## In(001)–single-layer WSSe (S side down) interface
ML-r²SCAN+rVV10 with HSE06 band edges results
remark: this method failed a lab check
n-type SBH: 0.36 eV

## Zn(10-10)–single-layer TiS₃ interface
ML-r²SCAN+rVV10 with HSE06 band edges results
remark: this method failed a lab check
n-type SBH: 0.21 eV

## NiTe₂–single-layer WSSe (S side down) interface
ML-r²SCAN+rVV10 with HSE06 band edges results
remark: this method failed a lab check
n-type SBH: 0.64 eV

## monolayer h-BN on Ti(10-11)
ML-r²SCAN+rVV10 with HSE06 band edges results
remark: this method failed a lab check
n-type SBH: 1.94 eV

## Zn(0001)–single-layer TiS₃ interface
ML-r²SCAN+rVV10 with HSE06 band edges results
remark: this method failed a lab check
n-type SBH: 0.22 eV

## Sn(101)–single-layer Bi₂Te₃ interface
ML-r²SCAN+rVV10 with HSE06 band edges results
remark: this method failed a lab check
n-type SBH: -0.65 eV

## monolayer antimonene on IrO2(110)
ML-r²SCAN+rVV10 with HSE06 band edges results
remark: this method failed a lab check
n-type SBH: 0.81 eV

## monolayer α-In2Se3 (tetrahedral In down) on NiTe2
ML-r²SCAN+rVV10 with HSE06 band edges results
remark: this method failed a lab check
n-type SBH: 0.60 eV

## Nb(110)–single-layer MoSSe (S side down) interface
ML-r²SCAN+rVV10 with HSE06 band edges results
remark: this method failed a lab check
n-type SBH: 0.66 eV

## Mg(0001)–single-layer BiOCl interface
ML-r²SCAN+rVV10 with HSE06 band edges results
remark: this method failed a lab check
n-type SBH: -0.46 eV

## PdTe₂–single-layer ZrS₂ interface
ML-r²SCAN+rVV10 with HSE06 band edges results
remark: this method failed a lab check
n-type SBH: 0.30 eV

## TiN(110)–single-layer ZrS₂ interface
ML-r²SCAN+rVV10 with HSE06 band edges results
remark: this method failed a lab check
n-type SBH: 0.32 eV

## monolayer WS2 on IrO2(110)
ML-r²SCAN+rVV10 with HSE06 band edges results
remark: this method failed a lab check
n-type SBH: 1.56 eV

## monolayer arsenene on Pt(100)
ML-r²SCAN+rVV10 with HSE06 band edges results
remark: this method failed a lab check
n-type SBH: 0.92 eV

## AuAl₂(111)–single-layer PtSe₂ interface
ML-r²SCAN+rVV10 with HSE06 band edges results
remark: this method failed a lab check
n-type SBH: 0.88 eV

## ZrN(100)–single-layer HfSe₂ interface
ML-r²SCAN+rVV10 with HSE06 band edges results
remark: this method failed a lab check
n-type SBH: 0.13 eV